ML-r²SCAN predicts that Ir1 Os1 Ti3 (space group I4mm) has a real part of the dielectric function at 633 nm of 13.8.
ML-r²SCAN predicts that Ge2 Sc3 (space group R-3) has a real part of the dielectric function at 633 nm of 4.5.
ML-r²SCAN gives La5 Mg4 Rh4 (space group I4/m) a real part of the dielectric function at 633 nm of -1.9.
ML-r²SCAN+rVV10 predicts that Ni5 O8 (space group F-43m) has a real part of the dielectric function at 633 nm of 2.0.
ML-r²SCAN gives Ga1 Pd4 Sn2 Sr1 (space group P-6m2) a real part of the dielectric function at 633 nm of -5.0.
ML-r²SCAN predicts that Co4 Ir1 Pt1 (space group P4/mmm) has a real part of the dielectric function at 633 nm of -12.0.
ML-r²SCAN gives Ga1 Pt10 Si4 (space group I4/m) a real part of the dielectric function at 633 nm of -2.6.
ML-r²SCAN gives V2RuMn (space group F-43m) a real part of the dielectric function at 633 nm of 6.1.
ML-r²SCAN predicts that Nb1 Rh1 V1 (space group Fmm2) has a real part of the dielectric function at 633 nm of -7.2.
ML-r²SCAN gives Ge3 Ir1 W12 (space group Pmmm) a real part of the dielectric function at 633 nm of 6.2.
ML-r²SCAN predicts that Sr3Y3Si2Au (space group P4mm) has a real part of the dielectric function at 633 nm of 3.1.
ML-r²SCAN predicts that Ir1 Ru6 V2 (space group C2/m) has a real part of the dielectric function at 633 nm of -10.6.
ML-r²SCAN predicts that ScMn2Pd3Au2 (space group P63/mmc) has a real part of the dielectric function at 633 nm of 0.8.
ML-r²SCAN predicts that Cu1 Fe4 Ga3 Sr2 (space group P-4m2) has a real part of the dielectric function at 633 nm of -3.5.
ML-r²SCAN predicts that As1 Pt12 Zn3 (space group P4/mmm) has a real part of the dielectric function at 633 nm of -1.8.
ML-r²SCAN predicts that Mg6PdAu2 (space group P-3m1) has a real part of the dielectric function at 633 nm of -17.1.